At the ML-r²SCAN with HSE06 band edges level, Sr on the Ag site in AgTaO$_3$ in R$\bar{3}$c (remark: further charges may be stable) shows a transition level above valence band (+1/0) of 3.39 eV.